# Estimates from a network trained on simulations for materials that may not exist (not first-principles results)

Crystal; Space group; Functional; Modulus of elasticity in tension [GPa]
trigonal Sr4NaBr9; P3_112; ML-DFT (r2SCAN); 27.2
trigonal BaTi7Zn14SiAu24; P3m1; ML-DFT (r2SCAN); 85
triclinic CoCrZn4MgO9; P-1; ML-r2SCAN+U; 144
monoclinic Cd2Zn6Te3Se4S; P2; ML-DFT (r2SCAN); 63
tetragonal Mo3As; P4/nmm; ML-DFT (r2SCAN); 174
tetragonal PdCu5Sc18Zr3Y7; P4/mmm; ML-DFT (r2SCAN); 81
Ti5Ag7; Cmmm; ML-DFT (r2SCAN); 107
orthorhombic Al6PtNi5; Cmmm; ML-DFT (r2SCAN); 201
triclinic La6MgO20P4; P-1; ML-DFT (r2SCAN); 122
tetragonal NiVTa2; P4/mmm; ML-DFT (r2SCAN); 172
hexagonal Rh3Zr5; P6_3/mcm; ML-r2SCAN+rVV10; 106
CrMn7Bi16; P2/m; ML-DFT (r2SCAN); 49.7